# Machine-learning estimates for known or invented materials (not first-principles results)

formula  space group  system  theory  remark  result
Ga(010) on Zr-terminated orthorhombic perovskite-type SrZrO3(010)  -  -  ML-r²SCAN+rVV10  this method failed a lab check  ideal work of separation 0.93 J/m^2
Zn2GeSiAs4  I-4, #82  Ge_Si + Si_Ge antisite pair, charge: 0  ML-r2SCAN  -  ΔE for site exchange of a nearby atom pair 0.00 eV
intermetallic Cu3Sn  Pmmn, #59  neutral Cu vacancy, under copper-rich conditions  ML-r2SCAN  -  formation enthalpy 0.23 eV
monoclinic La2SiO5(10-1)/orthorhombic BaPd(111) interface, lattice match 3  -  -  ML-r²SCAN+rVV10  this method failed a lab check  ideal work of separation 1.04 J/m^2